Machine-learning estimates, not calculations

We ran estimated HSE06 on Be on In's site next to interstitial H in bixbyite In2O3 (space group Ia-3) (remark: shallow levels aren't counted) and found that its E(1+/0) - E_VBM is 0.69 eV.
When a defect pair of a monovacancy and potassium at an interstitial site in C (space group Fd-3m) is calculated with ML-estimated HSE06, the Eb for neutral pair from neutral constituents (positive if bound) is 7.76 eV.
We ran ML-predicted HSE06 on a defect pair of a nitrogen substitutional on oxygen and a titanium substitutional on silicon in zircon-type ZrSiO4 and found that its Eb for (N_O-Ti_Si)[4+] formed from N_O[4+] + Ti_Si[0] (positive if bound) is 0.59 eV.
We ran surrogate HSE06 on S on O's site next to Sb on Zr's site in monoclinic ZrO2 (space group P21/c) and found that its Eb for (S_O-Sb_Zr)[5+] formed from S_O[4+] + Sb_Zr[1+] (positive if bound) is -0.48 eV.
When a defect pair of an indium substitutional on lanthanum and an indium substitutional on lanthanum in rhombohedral AlLaO3 (space group R-3c) is calculated with surrogate HSE06 (remark: shallow levels aren't counted), the E(1+/0) - E_VBM is 0.22 eV.
We ran ML-HSE06 on a defect pair of copper at an interstitial site and lithium at an interstitial site in baddeleyite-type HfO2 and found that its Eb for neutral pair from neutral constituents (positive if bound) is 1.39 eV.
We ran ML-r²SCAN on Cd migration by the interstitial mechanism in SiC (space group P63mc) (4H, charge +2) and found that its migration barrier is 1.17 eV.
We ran estimated HSE06 on a defect pair of a nitrogen substitutional on oxygen and a niobium substitutional on aluminum in alpha-Al2O3 (space group R-3c) (remark: shallow levels aren't counted) and found that its E_CBM - E(3+/2+) is 7.51 eV.
We ran surrogate HSE06 on a defect pair of a bromine substitutional on oxygen and a silicon substitutional on indium in ZnGaInO4 (space group P2/m) (alloy in an ordered configuration) and found that its Eb for Fermi energy at the conduction band edge (positive if bound) is -0.09 eV.
When As on Zr's site next to Ta on Hf's site in HfZrO4 (space group Pc) (an ordered alloy) is calculated with estimated HSE06, the Eb for (As_Zr-Ta_Hf)[2+] formed from As_Zr[1+] + Ta_Hf[1+] (positive if bound) is 0.16 eV.
We ran surrogate HSE06 on Sr on Ga's site next to a vacancy of Ga in wurtzite GaN (space group P63mc) and found that its Eb for (Sr_Ga-Vac_Ga)[2−] formed from Sr_Ga[1−] + Vac_Ga[1−] (positive if bound) is 0.6 eV.
We ran estimated HSE06 on a defect pair of a gallium substitutional on indium and a strontium substitutional on indium in InP (remark: shallow levels aren't counted) and found that its E_CBM - E(1+/1−) is 1.23 eV.
When a defect pair of a lithium substitutional on beryllium and a titanium substitutional on beryllium in α-BeO is calculated with surrogate HSE06, the Eb for Fermi energy at mid-gap (positive if bound) is 0.75 eV.
When P on Si's site next to interstitial Co in diamond cubic Si (space group Fd-3m) is calculated with ML-HSE06, the Eb for neutral pair from neutral constituents (positive if bound) is 0.24 eV.
When a defect pair of a carbon substitutional on molybdenum and an iron substitutional on molybdenum in molybdenite (MoS2) (space group P6_3/mmc) is calculated with ML-estimated HSE06, the Eb for (C_Mo-Fe_Mo)[1−] formed from C_Mo[1−] + Fe_Mo[0] (positive if bound) is 0.03 eV.
We ran ML-estimated HSE06 on a defect pair of a sodium substitutional on germanium and a sodium substitutional on germanium in argutite (GeO2) (remark: shallow levels aren't counted) and found that its E(4−/5−) - E_VBM is 2.75 eV.
We ran estimated HSE06 on Br on N's site next to W on B's site in h-BN (space group P63/mmc) and found that its Eb for neutral pair from neutral constituents (positive if bound) is 1.95 eV.
We ran ML-estimated HSE06 on a defect pair of a carbon substitutional on oxygen and fluorine at an interstitial site in rutile (TiO2) and found that its Eb for (C_O-F_i)[1−] formed from C_O[0] + F_i[1−] (positive if bound) is 0.57 eV.
We ran estimated HSE06 on Al on Si's site next to Cu on Hf's site in HfSiO4 (space group I41/amd) and found that its Eb for (Al_Si-Cu_Hf)[0] formed from Al_Si[0] + Cu_Hf[0] (positive if bound) is 1.02 eV.
When interstitial nickel (Ni_i) diffusion in GaAs (doubly positive) is calculated with surrogate r²SCAN, the migration barrier is 0.66 eV.
When a defect pair of a substitutional phosphorus impurity and a substitutional sulfur impurity in Ge is calculated with estimated HSE06 (remark: shallow levels aren't counted), the E(1+/1−) - E_VBM is 0.74 eV.
When C on O's site next to a vacancy of Y in cubic Y2O3 (space group Ia-3) is calculated with ML-estimated HSE06, the Eb for (C_O-Vac_Y)[5+] formed from C_O[6+] + Vac_Y[1−] (positive if bound) is 5.54 eV.
When Ta on Ga's site next to W on Ga's site in zinc-blende GaP (space group F-43m) is calculated with estimated HSE06, the Eb for (Ta_Ga-W_Ga)[1+] formed from Ta_Ga[0] + W_Ga[1+] (positive if bound) is 0.38 eV.
We ran ML-HSE06 on a defect pair of a lutetium substitutional on calcium and beryllium at an interstitial site in CaF2 (space group Fm-3m) (remark: shallow levels aren't counted) and found that its E(1+/0) - E_VBM is 8.85 eV.